Estimates for ideal, clean interfaces

According to ML-r²SCAN+rVV10, LaPb3(100)/Ge(100) (remark: this method failed a lab check: work of separation) has a work of separation W_sep of 1.5 J/m².

According to ML-r²SCAN+rVV10, MgPd(100)/SiC(100) (F-43m) (remark: this method failed a lab check: work of separation) has a work of separation W_sep of 4.45 J/m².

According to ML-r²SCAN+rVV10, Mg3BN3(10-10)/t-ZrO2(100) has a work of separation W_sep of 1.89 J/m².

At the ML-r²SCAN+rVV10 level, ZrMo2(110)/YAlO3(100) (remark: this method failed a lab check: work of separation) shows a work of separation W_sep of 2.3 J/m².

According to ML-r²SCAN+rVV10, the interface between Ce(111) and B-ended Ta2B(001) (CuAl2 type) (remark: this method has passed no lab check, and failed one on pairs that react) has a work of separation W_sep of 3.47 J/m².

According to ML-r²SCAN+rVV10, Fm-3m Cu(100) on Pa-3 PdSb2(100) has a work of separation W_sep of 1.9 J/m².

At the ML-r²SCAN+rVV10 level, Fm-3m Mg2Si(110) on F-43m CdSe(110) shows a work of separation W_sep of 1.48 J/m².

At the ML-r²SCAN+rVV10 level, I-43d Cu15Si4(100) on Fm-3m RbH(100) (remark: this method failed a lab check: work of separation) shows a work of separation W_sep of 0.93 J/m².